Surrogate-model predictions

At the ML-HSE06 level, chromium migration by the interstitial mechanism in TiO2 in I41/amd (anatase, charge +6) shows an activation energy for migration of 1.96 eV. At the ML-predicted HSE06 level, the Ca_Ti-Te_O complex in tetragonal SrTiO3 in I4/mcm (remark: shallow levels aren't counted) shows an energy of the +4/+2 transition above the valence band top of 1.03 eV. According to surrogate HSE06, Ti on Si moving with a neighbouring V_Si with charge -2 in SiC in P63mc (4H) has an activation energy for migration of 3.84 eV. According to ML-estimated DFT-HSE06, a complex of an interstitial vanadium atom and substitutional C in diamond-cubic Ge in Fd-3m, #227 has a pairing energy for neutral defects (positive means attraction) of 0.43 eV. According to surrogate HSE06, the Na_Ge-S_O complex in quartz-type GeO2 has a binding energy of the -3 complex of 0.75 eV. According to estimated HSE06, silicon replacing an aluminum atom beside substitutional iron on the aluminum sublattice in α-Al2O3 has a binding energy in the neutral charge state of 4.03 eV. According to ML-HSE06, a complex of Ga substituting for P and F at an interstitial site at nearest-neighbour separation in cubic InP in F-43m (remark: shallow levels aren't counted) has a transition level above valence band (+1/0) of 0.47 eV. According to estimated HSE06, one Nb atom in place of a host Zn atom with a vacancy on the Zn sublattice as its nearest neighbour in ZnTe in F-43m has a binding energy of the neutral pair of 1.46 eV. At the ML-estimated r2SCAN level, Re_Si–V_Si pair, q = -1 in silicon shows a rate-limiting migration barrier of 2.08 eV. At the ML-estimated HSE06 level, the nearest-neighbour pair of substitutional Sb on the Ga site and the Mg_Ga substitutional defect in β-Ga2O3 (remark: shallow levels aren't counted) shows a E_C − ε(+1/-1) of 0.38 eV. At the estimated HSE06 level, interstitial Na immediately neighbouring Mo substituting for Sn in rutile SnO2 shows a complex binding energy, Mo_Sn(+1) + Na_i(+1) → Mo_Sn–Na_i(+2) of -0.29 eV. According to estimated HSE06, the nearest-neighbour pair of the B-on-Ge substitution and substitutional Sc on the Ge site in zinc-blende SiGe (an ordered alloy) has an association energy for B_Ge(-1) + Sc_Ge(-1) → B_Ge–Sc_Ge(-2) of -0.15 eV. According to ML-estimated HSE06, interstitial Cl beside W at a Zn site in zinc-blende ZnS has a binding energy (attraction positive) for W_Zn(+2) + Cl_i(-1) → W_Zn–Cl_i(+1) of 1.4 eV. At the estimated HSE06 level, Te-site I with an adjacent Te vacancy [+1] in zinc-blende CdTe shows a kinetic barrier to long-range diffusion of 1.71 eV. According to ML-estimated HSE06, a complex of Hf on the Sc site and a Li_i interstitial in cubic Sc2O3 has a neutral binding energy of 0.86 eV. At the ML-estimated HSE06 level, the Mn_In-Ti_In pair in bixbyite In2O3 (remark: shallow levels aren't counted) shows a ε(+2/+1) − E_V of 1.12 eV. According to surrogate HSE06, the Cl_i-Co_i pair in zinc-blende GaP has a binding energy (positive if they attract) (Cl_i(0) + Co_i(+1) → Cl_i–Co_i(+1)) of 0.47 eV. According to ML-predicted HSE06, La in place of one Zr atom beside an As atom occupying a Zr site in monoclinic ZrO2 has a binding energy (positive if they attract) (As_Zr(+1) + La_Zr(+1) → As_Zr–La_Zr(+2)) of 0.68 eV. According to ML-r2SCAN, the +2 state of Nb on interstitial sites in BeO (wurtzite) has a long-range migration barrier of 2.02 eV. At the surrogate HSE06 level, C at an interstitial site next to Hf occupying one Al site in rhombohedral LaAlO3 in R-3c shows a binding energy (Fermi level at the valence band's top) of -0.58 eV. At the ML-HSE06 level, a complex of hafnium replacing a molybdenum atom and titanium on the molybdenum site in bulk 2H-MoS2 shows a binding energy of the -1 complex of 0.29 eV. According to surrogate HSE06, Hf at a site normally held by Ga and substitutional Nb on the Ga site on neighbouring sites in alpha-GaN has a neutral complex dissociation energy of 0.34 eV. According to surrogate HSE06, Se interstitial [+2] in wurtzite AlN has a migration barrier of 1.66 eV. At the surrogate HSE06 level, the nearest-neighbour pair of Ge at a site normally held by Zn and Mn at an interstitial site in cubic ZnSe shows a charge-neutral pair binding energy of 0.63 eV. At the surrogate HSE06 level, the first-neighbour pair formed by Ta occupying one Hf site and Sc at a site normally held by Zr in HfZrO4 in Pc (an ordered alloy) (remark: shallow levels aren't counted) shows a +1/0 transition level relative to the CBM (downward) of 5.02 eV. At the surrogate HSE06 level, lanthanum in place of one silicon atom next to zinc in place of one silicon atom in hafnon, HfSiO4 (remark: shallow levels aren't counted) shows an energy of the 0/-1 transition above the valence band top of 1.5 eV. According to estimated HSE06, the 1NN complex of Sr occupying one B site with Li at a site normally held by B in BN in F-43m has a binding energy (positive if they attract) (Li_B(-1) + Sr_B(-1) → Li_B–Sr_B(-2)) of 1.04 eV. At the ML-HSE06 level, tin substituting for silicon paired with a Zr_Si substitution in beta-Si3N4 shows a binding energy (positive if they attract) (Sn_Si(0) + Zr_Si(0) + h⁺ → Sn_Si–Zr_Si(+1)) of -0.09 eV. According to ML-HSE06, the 1NN complex of the Re_Si substitutional defect with Zr occupying one Si site in sinoite (Si2N2O) (remark: shallow levels aren't counted) has a position of the +1/0 level above the VBM of 2.97 eV. At the surrogate HSE06 level, H(i) in charge state -1 in SiO2 (α-quartz) shows an activation energy for migration of 0.73 eV. At the surrogate HSE06 level, an extra F atom between lattice sites next to one Al atom in place of a host In atom in InGaZnO4 in P2/m (an ordered alloy) shows a binding energy of the complex formed via Al_In(0) + F_i(+1) → Al_In–F_i(+1) of 0.63 eV. According to ML-estimated HSE06, a single W atom replacing Hf immediately neighbouring the Te_O substitutional defect in monoclinic HfO2 has a binding energy of the complex formed via Te_O(-1) + W_Hf(-1) → Te_O–W_Hf(-2) of 1.57 eV.